Task: estimate the ML-r²SCAN+U result for Zn2Cu11O13 (Immm) (remark: without LO-TO splitting).
Answer: maximum zone-center phonon frequency (no LO-TO splitting) 617 1/cm

Task: estimate the ML-r²SCAN+rVV10 result for V4Ni2CuZn (P-6m2).
Answer: plasma energy ħω_p 2.76 eV

Q: What does ML-r²SCAN give for 72.5SnO<sub>2</sub>·23.8GeO<sub>2</sub>·3.6In<sub>2</sub>O<sub>3</sub> glass (remark: a learned potential made the glass)?
A: The static k value is 13.5.

Q: What does ML-r²SCAN give for CuFe<sub>2</sub>GeS<sub>4</sub> (I-42m) (remark: without LO-TO splitting)?
A: The maximum zone-center phonon frequency (no LO-TO splitting) is 343 1/cm.

Q: What does an ML model of a learned potential give for 56Al<sub>2</sub>O<sub>3</sub>·24Y<sub>2</sub>O<sub>3</sub>·20Sc<sub>2</sub>O<sub>3</sub> glass?
A: The ρ<sub>mass</sub> is 3.75 g/cm³.

Q: What does ML-r²SCAN+rVV10 give for Cs<sub>2</sub>K<sub>2</sub>PuI<sub>6</sub>Br<sub>2</sub> (P3<sub>1</sub>)?
A: The heat of formation is -1.59 eV/atom.

Q: What does ML-r²SCAN+rVV10 give for Ga<sub>22</sub>Ge<sub>42</sub>Se<sub>36</sub> glass (remark: a learned potential made the glass)?
A: The elastic modulus (E) is 54 GPa.

Q: What does ML-r²SCAN give for Rb3TlRu2O8 (P-3m1)?
A: The predicted bandgap energy is 1.08 eV.

Task: estimate the ML-HSE06 result for a copper-on-oxygen substitution in Mg<sub>2</sub>P<sub>2</sub>O<sub>7</sub> (magnesium pyrophosphate) (C2/m) (remark: further charges may be stable).
Answer: E(0/-) - E<sub>VBM</sub> 4.52 eV

Task: estimate the ML-r²SCAN result for Mg4Ge8TeSe11 (P63/mmc).
Answer: r2SCAN electronic dielectric constant 13.8

Q: What does ML-r²SCAN+U give for CoFeSi2O6 (C2/c)?
A: The bulk modulus B is 126 GPa.

Task: estimate the ML-HSE06 result for SnGeSi<sub>2</sub> (I-42d).
Answer: high-frequency dielectric constant 13.4